Surrogate-model predictions for materials that may not exist.

We ran ML-r2SCAN+U on orthorhombic CrF7Sn (space group C2221, orthorhombic) and found that its effective mass of electrons is 1.98 mₑ.